These calculated values have been blurred a little, so none is exact.

The binding energy (positive if they attract) (Ca_Zr(-2) + La_Zr(-1) → Ca_Zr–La_Zr(-3)) for the Ca$_\text{Zr}$-La$_\text{Zr}$ complex in m-O$_{2}$Zr, according to approximate PBE0, is about -0.2 eV.
The approximate r2SCAN result for the binding energy (positive if they attract) (Ca_Al(0) + La_Al(+1) → Ca_Al–La_Al(+1)) of Ca on Al's site next to La on Al's site in alpha-Al2O3 (R-3c) (remark: the host may rearrange around Ca_Al–La_Al(+1)) is 1.1 eV.
For the binding energy (positive if they attract) (Fermi level at mid-gap) for Zn on Ga's site next to a vacancy of In in InGaZnO4 (P2/m, an ordered alloy) (remark: the host may rearrange around Zn_Ga–v_In(-1); Zn_Ga–v_In can rearrange into a lower defect), the approximate HSE06 value is about 0.3 eV.
With exchange and correlation described by approximate PBE0, the binding energy (positive if they attract) (Y_Al(+1) + Y_Al(+1) → Y_Al–Y_Al(+2)) for the Y$_\text{Al}$-Y$_\text{Al}$ complex in sapphire (Al$_{2}$O$_{3}$) is about -0.45 eV.
